Rough figures, taken from calculations and perturbed at random

Lu on Hf's site next to Sr on Hf's site in monoclinic HfO2 (P21/c) was studied in approximate hybrid DFT (HSE06) (remark: the host may rearrange around Lu_Hf–Sr_Hf(0); the host may rearrange around Sr_Hf(+1)), where its binding energy (positive if they attract) (Lu_Hf(-1) + Sr_Hf(+1) → Lu_Hf–Sr_Hf(0)) equals 0.26 eV.
Within approximate hybrid DFT (HSE06), the Se-S pair (Se_Si–S_Si) in Si-I is found to have a binding energy (positive if they attract) (Fermi level at mid-gap) of 2.39 eV.
Within approximate DFT (r2SCAN), Mn diffusing interstitially in θ-Al2O3 (q = +2, unpaired electrons: 5) is found to have a migration barrier (along [0 1 0]) of 1.27 eV.
Be on Al's site next to S on N's site in wurtzite AlN (P63mc) was studied in approximate hybrid DFT (HSE06), where its binding energy (positive if they attract) (between neutral defects) equals 5.5 eV.
Within approximate hybrid DFT (HSE06), the S-Cl pair (S_O–Cl_O) in monoclinic Ga2O3 is found to have a transition level above valence band (+3/+1) of 1.72 eV.
Within approximate hybrid DFT (HSE06), La on Zr's site next to N on O's site in monoclinic ZrO2 (P21/c) is found to have a transition level above valence band (0/-2) of 2.02 eV.
The F-Mg pair (F_i–Mg_Si) in 4H-SiC was studied in approximate hybrid DFT (HSE06), where its binding energy (positive if they attract) (Mg_Si(-2) + F_i(+1) → Mg_Si–F_i(-1)) equals 2.37 eV.
Be on C's site next to S on C's site in C (Fd-3m) was studied in approximate hybrid DFT (HSE06), where its transition level above valence band (0/-1) equals 5.22 eV.
Within approximate hybrid DFT (HSE06), the vacancy-N pair (Va_O–N_O) in periclase (MgO) is found to have a binding energy (positive if they attract) (N_O(-1) + v_O(0) → N_O–v_O(-1)) of 0.03 eV.
Within approximate hybrid DFT (HSE06), the Mg-Mg pair (Mg_Ti–Mg_Ti) in anatase (TiO2) (remark: the host may rearrange around Mg_Ti–Mg_Ti(0); the host may rearrange around Mg_Ti–Mg_Ti(-1)) is found to have a transition level above valence band (0/-1) of 1.11 eV.
Within approximate hybrid DFT (HSE06), the H-vacancy pair (H_i–Va_Si) in Si2N2O (Cmc21, no. 36) (remark: v_Si(-3) may not be converged; v_Si can rearrange into a lower defect) is found to have a binding energy (positive if they attract) (v_Si(-3) + H_i(+1) → v_Si–H_i(-2)) of 4.54 eV.
Within approximate hybrid DFT (HSE06), B-vacancy-assisted migration of B-site La in zinc-blende BAs (q = -3) is found to have a migration barrier (in all three dimensions) of 2.95 eV.
The vacancy-B pair (Va_Ge–B_Ge) in zinc-blende SiGe (F-43m, no. 216) (compositionally ordered alloy) was studied in approximate hybrid DFT (HSE06) (remark: B_Ge–v_Ge(-2) can rearrange into a lower defect; v_Ge(-1) can rearrange into a lower defect), where its binding energy (positive if they attract) (B_Ge(-1) + v_Ge(-1) → B_Ge–v_Ge(-2)) equals -0.37 eV.
The Mg-Li pair (Mg_Zn–Li_Zn) in InGaZnO4 (P2/m, no. 10) (compositionally ordered alloy) was studied in approximate hybrid DFT (HSE06), where its transition level above valence band (0/-1) equals 0.49 eV.
The vacancy-Zn pair (Va_P–Zn_In) in ZB InP was studied in approximate hybrid DFT (HSE06), where its binding energy (positive if they attract) (Zn_In(-1) + v_P(+1) → Zn_In–v_P(0)) equals 0.32 eV.
The O-Zr pair (O_i–Zr_La) in hexagonal La2O3 was studied in approximate hybrid DFT (HSE06), where its transition level above valence band (+1/-1) equals 2.19 eV.